Neural-network predictions for materials that may not exist (not calculations).

crystal & space group & method & remark & result \\
\hline
KNa$_{2}$AlO$_{3}$ & Cm & ML-r²SCAN & without LO-TO splitting & highest zone-center phonon 794 cm⁻¹ \\
Dy$_{11}$S$_{16}$ & P2$_{1}$2$_{1}$2 & ML-r²SCAN & - & bulk modulus 84 GPa \\